Please note that all values here are machine-learned estimates of the indicated method's results, not actual calculations or measurements. Some random noise has been added.

We report the ML-r2SCAN meta-GGA segregation energy (best interface site versus semiconductor bulk, negative values favour pile-up) for Ga on the Ge sublattice located at the germanium(001)/yttrium boundary (remark: an idealized interface) as about -0.99 eV.
Within the ML-r2SCAN meta-GGA approximation, the segregation energy (energy change on moving the dopant from inside the semiconductor to its most stable interface site) for an interface between palladium monotelluride and silicon(111) containing a single Au interstitial (remark: an idealized interface) takes the value about -2.0 eV.
[ML-r2SCAN meta-GGA] The segregation energy (minimum dopant energy over interface sites minus its energy within the semiconductor) for Ga at a site normally held by Si at the interface that silicon(001) forms with Y$_{5}$Ge$_{3}$ (remark: an idealized interface) is -1.3 eV.
The dopant segregation energy (positive if the dopant prefers the semiconductor interior to every interface site) for a-Ta$_{0.9}$Nb$_{0.1}$O$_{2.5}$ on silicon(001) with Be occupying one Si site at the interface (remark: an idealized interface; a learned potential made the glass), according to ML-r2SCAN meta-GGA, is -0.9 eV.
Modelling Bi on a host lattice site at an interface site in the a-La$_{0.6}$Al$_{0.4}$O$_{1.5}$/germanium(001) stack (remark: an idealized interface; a learned potential made the glass) with ML-r2SCAN meta-GGA, one finds that the bulk-to-interface segregation energy is -0.2 eV.
The ML-r2SCAN meta-GGA functional places the best-site segregation energy (interface minus semiconductor interior) for an extra Pd atom between lattice sites at the interface between cobalt monosilicide and silicon(111) (remark: an idealized interface) at about -1.5 eV.
ML-r2SCAN meta-GGA puts the segregation energy (energy change on moving the dopant from inside the semiconductor to its most stable interface site) for one Hf atom in an interstitial position at the plane of contact between a-Lu$_{0.8}$Nb$_{0.2}$O$_{1.7}$ and germanium(001) (remark: an idealized interface; a learned potential made the glass) at about -6.0 eV.
The ML-r2SCAN meta-GGA functional places the segregation energy for an interstitial F atom at an interface site in the lanthanum monoselenide/SiGe(001) stack (remark: an idealized interface) at about -2.57 eV.
